Estimates, from a fitted model

# ML-estimated atomic volume [Å³]; ML-estimated volume modulus [GPa]; ML-estimated thermal conductivity [W/(cm K)]
C₄Cl₄H₆O₂S, 14.27, 9.4, 0.0145
Zr₂₆Si₂₆N₂S₃F₂, 16.82, 149, 0.071
orthorhombic cesium platinum iodide Cs₃Pt₃I (space group Pnma), 35.2, 23.0, 0.0134
RuCrAs (space group P-62m), 14.28, 165, 0.057
Sr5P8, 25.5, 48.4, 0.0218
AsHSF₁₀, 13.66, 9.8, 0.0092
CsAsS₂, 31.7, 12.9, 0.0098
RbNaGdNbO5, 15.45, 77, 0.0163
orthorhombic Gd₃Li₃H₂O₇ (space group Pnma), 10.78, 95, 0.0204
tetragonal Y-Ba-In compound Y₅Ba₂In₉ (space group P4/nmm), 28.7, 49.6, 0.054
AgNiBa₂As₃S₁₀, 23.9, 34.0, 0.0076
strontium bismuth oxide SrBi₈O₁₃, 16.47, 61, 0.0103
orthorhombic Ba₂ClOF (space group Cmme), 23.4, 46.8, 0.0126
Rb₄.₃Al₀.₇TeO₆, 18.49, 48.8, 0.0083
NiWF8Te2N2O4, 14.90, 23.7, 0.0090
Tl₂SeMo₂As₂O₁₄, 15.02, 43.3, 0.0127